* orthorhombic RbCaZrF7 (Cmcm), (110) face, from the bulk band edges: ML-hybrid DFT (HSE06) ionization energy 9.52 eV
* triclinic KC2Br7O6 (P-1), (100) face, from the bulk band edges: ML-DFT (r2SCAN) ionization energy 6.69 eV
* rhombohedral NiIn2O(BO3)2 (R32), (10-14) face, from the bulk band edges: ML-DFT (r2SCAN) ionization energy 6.84 eV
* BaGeV2O8 (P-3m1), (0001) surface, from the bulk band edges: ML-hybrid DFT (HSE06) ionization energy 6.19 eV
* monoclinic Pb8MnFe2F24 (P21/c), (10-1) face, from the bulk band edges: ML-r²SCAN+U ionization energy 6.25 eV
* tetragonal ferric arsenate (FeAsO4) (I-4), (100) face, from the bulk band edges: ML-r²SCAN+U ionization energy 9.80 eV
* SnP2O7 (P63/m), (11-20) surface, from the bulk band edges: ML-hybrid DFT (HSE06) ionization energy 11.27 eV
* monoclinic Na2In2Sb3 (C2/m), (31-2) face, from the bulk band edges: ML-r²SCAN+rVV10 ionization energy 4.10 eV
* Ca3(AsO4)2 (P21/c), (10-2) surface, from the bulk band edges: ML-DFT (r2SCAN) ionization energy 6.59 eV
* rhombohedral MnOF (R-3m), (0001) face, from the bulk band edges: ML-r²SCAN+U ionization energy 7.62 eV
* cubic Ni2PbS4 (Fd-3m), (311) face, from the bulk band edges: ML-hybrid DFT (HSE06) ionization energy 5.75 eV
* orthorhombic calcium scandate (CaSc2O4) (Pmmn), (010) face, from the bulk band edges: ML-hybrid DFT (HSE06) ionization energy 5.76 eV
* triclinic CuBrF5 (P-1), (01-1) face, from the bulk band edges: ML-DFT (r2SCAN) ionization energy 8.07 eV
* rhombohedral AgSb(SO4)2 (R-3), (21-31) face, from the bulk band edges: ML-DFT (r2SCAN) ionization energy 7.24 eV
* Rb4TaNb3F24 (P21/c), (001) surface, from the bulk band edges: ML-DFT (r2SCAN) ionization energy 9.49 eV
* orthorhombic CaYAgSe3 (Cmcm), (011) face, from the bulk band edges: ML-hybrid DFT (HSE06) ionization energy 5.96 eV